Task: estimate the ML-r2SCAN+rVV10 with HSE06 band edges result for ML PtTe<sub>2</sub> contacted by In(101) (remark: this method failed a lab check).
Answer: Φ<sub>Bn</sub> 0.60 eV

Task: estimate the ML-r2SCAN+rVV10 result for Au(111) on Nb2O5(110) (B-type pentoxide structure) (remark: this method failed a lab check).
Answer: work of separation 0.68 J/m2

Q: What does ML-r2SCAN give for YTlO<sub>3</sub> in Pnma, No. 62?
A: The formation energy from the elements is -2.29 eV atom⁻¹.

Task: estimate the ML-r2SCAN result for Si–Ta–Sr–O–N glass (17.3 at.% Si, 11.7 at.% Ta, 8.6 at.% Sr, 42.4 at.% O and 20 at.% N) (remark: a learned potential made the glass).
Answer: predicted gap with tail states 2.76 eV

Q: What does ML-r2SCAN give for P–Zr–Hf–Al–O glass (17.1 at.% P, 5.6 at.% Zr, 4.7 at.% Hf, 3.7 at.% Al and 68.9 at.% O) (remark: a learned potential made the glass)?
A: The static dielectric constant ε<sub>0</sub> is 7.7.

Task: estimate the ML-HSE06 result for the La<sub>Ba</sub> defect in BaMgTe<sub>2</sub> in Pnma, No. 62 (remark: further charges may be stable).
Answer: donor level (0/1+) above E<sub>v</sub> 1.91 eV

Q: What does ML-r2SCAN+rVV10 give for Al–B–O–N glass (28.2 at.% Al, 14.5 at.% B, 43.5 at.% O and 13.7 at.% N) (remark: a learned potential made the glass)?
A: The formation energy per atom is -2.51 eV atom⁻¹.

Q: What does ML-r2SCAN give for the (1 0 1) Al<sub>12</sub>V<sub>11</sub>Mo<sub>12</sub>W<sub>14</sub> surface in P4<sub>2</sub>/mmc, No. 131?
A: The work function φ is 4.31 eV.

Task: estimate the ML-r2SCAN result for a Ta<sub>2</sub>B contact to AlGaN<sub>2</sub>(000-1).
Answer: interfacial energy per unit area (γ<sub>int</sub>) 1.37 J/m2

Task: estimate the ML-r2SCAN, quasi-harmonic to first order result for AlIr<sub>3</sub> in Pm-3m, No. 221.
Answer: r²SCAN orientation-averaged coefficient of linear thermal expansion at 300 K 8.1 10⁻⁶/K

Task: estimate the ML-r2SCAN+rVV10 result for Ac2PrScTe6 in P4222.
Answer: formation energy from the elements -1.71 eV atom⁻¹

Q: What does ML-r2SCAN give for Si–Sr–Ti–O glass (19.5 at.% Si, 14.5 at.% Sr, 4.2 at.% Ti and 61.8 at.% O) (remark: a learned potential made the glass)?
A: The formation energy per atom is -3.14 eV atom⁻¹.

Q: What does ML-r2SCAN give for Th<sub>2</sub>Co<sub>2</sub>SiGeC in Cm, No. 8?
A: The plasma energy ħω_p is 2.34 eV.

Task: estimate the ML-HSE06+SOC result for the Zn<sub>0.25</sub>Mg<sub>0.75</sub>S<sub>0.4375</sub>Te<sub>0.5625</sub>/In<sub>0.0625</sub>Al<sub>0.9375</sub>Sb interface, coherently strained to (001)-oriented InAs<sub>0.25</sub>P<sub>0.75</sub> (remark: this method failed a lab check).
Answer: conduction band lineup (second layer measured from the first layer) -0.01 eV

Task: estimate the ML-r2SCAN result for Sr2ZrCu3O7 in Pmmm.
Answer: plasma energy ħω_p 1.91 eV

Q: What does ML-r2SCAN give for Ce14GaPt in R32?
A: The G-modulus is 23.9 GPa.